Machine-learning estimates for possibly hypothetical materials (not calculations).

We ran ML-DFT (r2SCAN) on SrTiGeO5 (Pnma) and found that its electronic permittivity is 3.93.